# Properties predicted by machine learning for materials that may not exist (not simulated directly)

When the (100) surface of KBaBi (F-43m) is calculated with ML-DFT (r2SCAN), the ionization potential is 2.85 eV. When amorphous S69Y25Ti6 oxide is calculated with ML-hybrid DFT (HSE06) (remark: a learned potential made the glass), the predicted gap with tail states is 4.66 eV. We ran ML-DFT (r2SCAN) on a (111̄)-oriented monoclinic Nb3 U1 surface (P2/m) and found that its surface energy is 2.07 J/m². We ran ML-r2SCAN with HSE06 band edges on CdZnTe₂(110) with a LaPt₅ overlayer (remark: this method failed a lab check) and found that its electron barrier is 0.55 eV. When melt-quenched amorphous Y₀.₆₂Zr₀.₂Si₀.₁₈Ox is calculated with ML-DFT (r2SCAN) (remark: a learned potential made the glass), the static dielectric constant is 16.9. When amorphous calcium-zirconium (80 at.% Ca and 20 at.% Zr) is calculated with ML-DFT (r2SCAN) (remark: a learned potential made the glass), the density is 2.14 g/cm³. When tetragonal Gd1 N4 Na1 Si2 (I4̄) is calculated with ML-DFT (r2SCAN), the static dielectric constant is 14.1. We ran ML-r2SCAN+rVV10 with HSE06 band edges on Pm-3m NiAl(110) on P3121 GeO2(10-11) (remark: this method failed a lab check) and found that its electron barrier is 0.73 eV. We ran ML-r2SCAN+rVV10 on a (011̄4)-oriented trigonal Ag5 Cd5 Sb1 surface (P3m1) and found that its surface energy is 0.81 J/m². When the PbTi₀.₂₅Ge₀.₇₅O₃–sodium niobate heterointerface (substrate: KTaO₃(001)) is calculated with an ML model of a dielectric-dependent hybrid+SOC (remark: this method failed a lab check), the electron barrier from the first layer into the second is -0.19 eV. We ran ML-DFT (r2SCAN) on Ba2Zn2GeTe2Se4 (P-1) and found that its electronic permittivity by r2SCAN is 6.53. We ran ML-HSE06+SOC on the Cd₀.₃₁₂₅Mg₀.₆₈₇₅S₀.₈₁₂₅Se₀.₁₈₇₅–germanium heterointerface (substrate: GaAs(001)) (remark: this method failed a lab check) and found that its hole barrier from the first layer into the second is -2.30 eV.